In place of calculations or measurements, all entries below give a machine-learned model's estimate of what the named method would yield. Some random noise has been added.

With estimated DFT (r2SCAN), the relaxed separation work (lower of the values for leaving the impurity on the film or on the substrate) for vanadium (110) on magnesium aluminate (001) with 7.7 atoms of sulfur per square nanometre trapped beneath the film (remark: not checked against measurements) is about 0.0 J/m².
When the (S_i + Be_Zn) complex in cubic zinc sulfide is treated with estimated hybrid DFT (HSE06), the binding energy (positive if they attract) (between neutral defects) is about 1.0 eV.
Result for Re on a lattice site paired with a Pd interstitial (Re_Si–Pd_i) in diamond cubic silicon, estimated hybrid DFT (HSE06) level, binding energy Eb (> 0 is attractive) for neutral defects: about 2.4 eV.
Density functional theory with estimated hybrid DFT (HSE06) puts the E_bind (neutral pair from neutral constituents, positive means attraction) for the Hf–Hf complex (Hf_i–Hf_i) in α-Ge at 1.8 eV.
Result for a Ga–Te defect pair (Ga_Si–Te_Si) in diamond cubic silicon (Fd-3m, no. 227), estimated hybrid DFT (HSE06) level, complex binding energy for neutral pair from neutral constituents (> 0 is attractive): 2.1 eV.
Estimated DFT (r2SCAN) | tellurium at a site normally held by Si located at the SiGe (001)/Rh<sub>2</sub>Ge boundary (remark: an idealized interface) | best-site segregation energy | -2.3 eV
Applied to a pair made of a substitutional vanadium impurity and a substitutional Al impurity in diamond-cubic germanium, estimated hybrid DFT (HSE06) gives the pair binding energy (neutral defects, energy cost of separating the pair) as 0.3 eV.
Within estimated DFT (r2SCAN), the segregation energy (energy change on moving the dopant from inside the semiconductor to its most stable interface site) for a single vanadium interstitial in the interfacial region of rhodium/germanium (110) (remark: an idealized interface) comes to about -3.68 eV.
Property: pairing energy (isolated neutral defects minus neutral pair, positive if bound); system: the nearest-neighbour configuration of an added scandium atom on top of the layer and an added boron atom on top of the layer in single-layer molybdenum ditelluride; estimated hybrid DFT (HSE06) value: 0.49 eV.
